# Values estimated by a neural network for real and hypothetical materials (not first-principles results)

the Si(100)–Ti5Sn3 interface was studied in ML-r²SCAN, where its interfacial energy σ equals 0.2 J/m2.
the InAlP2(110)–V3Sb interface was studied in ML-r²SCAN, where its interfacial energy σ equals 0.7 J/m2.
the AlGaAs2(110)–Li interface was studied in ML-r²SCAN, where its interfacial energy σ equals -2.7 J/m2.
the InGaAs2(110)–ZrIr3 interface was studied in ML-r²SCAN, where its interfacial energy σ equals 0.7 J/m2.